Surrogate-model predictions

ML-predicted HSE06 run on polar orthorhombic HfO2, P_O-Ta_Hf pair (remark: shallow levels aren't counted) finished: thermodynamic +4/+2 level above the valence band = 2.2 eV
estimated HSE06 run on beta-Ga2O3, Ga monovacancy next to Mo substituting for Ga (remark: shallow levels aren't counted) finished: thermodynamic charge transition level (+1/0) from the valence band = 1.22 eV
ML-HSE06 run on α-Al2O3, Be on Al's site next to La on Al's site (remark: shallow levels aren't counted) finished: ε(+1/0) above the valence band maximum = 1.2 eV
ML-HSE06 run on bixbyite In2O3 (space group Ia-3), In vacancy as a nearest neighbour of the Mn interstitial (remark: shallow levels aren't counted) finished: location of ε(+1/0) above the valence band edge = 1.95 eV
ML-HSE06 run on 3C-SiC (space group F-43m), N_C-Sn_C pair (remark: shallow levels aren't counted) finished: +2/+1 charge-state transition energy above the VBM = 0.24 eV
ML-HSE06 run on MgO (space group Fm-3m), complex of the Sn-on-Mg substitution and Te on the O sublattice at nearest-neighbour separation (remark: shallow levels aren't counted) finished: ε(+2/0) − E_V = 4.49 eV
ML-HSE06 run on wurtzite GaN (space group P63mc), single Lu atom replacing Ga immediately neighbouring Ga at an interstitial site (remark: shallow levels aren't counted) finished: +3/+1 level, VBM-referenced = 2.31 eV
ML-predicted HSE06 run on Hf0.5Zr0.5O2 in hafnia's polar orthorhombic form, with Hf and Zr in alternate (001) planes, one As atom in place of a host Hf atom as a nearest neighbour of the Cu-on-Zr substitution (remark: shallow levels aren't counted) finished: transition level above valence band (+2/+1) = 0.48 eV